Estimates, from a fitted model

CuO2V is characterized by an ML-estimated mean atomic volume of 11.33 Å³.
Working with RbGdCO3F2? Remember its ML-estimated average volume per atom is 14.02 Å³.
For CsYbTe2: ML-estimated atomic volume ≈ 38.2 Å^3
The ML-estimated atomic volume characteristic of Cs3Hf3InP9Se27 is 29.2 Å³/atom.
Does anyone have the ML-estimated atomic volume of Sr4La2Se3O14 handy?
It's 14.91 Å³.
Right, the ML-estimated volume per atom V₀ of MgTe3 is 31 Å³.
The ML-estimated volume per atom of CdAg2Te4Sn is roughly 32.3 Å³ per atom.
Cs2V8ClF3 (ML-estimated atomic volume Ω: 20.2 Å³)